Estimated by a model fitted to DFT

| Crystal | Functional | Work of separation W_sep [J m-2] |
|---|---|---|
| CrB₄ (100)/Fe₃Si (110) interface | surrogate r2SCAN+rVV10 | 4.63 |
| R-3m Sb(0001) on Fm-3m LaMg3(100) | surrogate r2SCAN+rVV10 | 1.51 |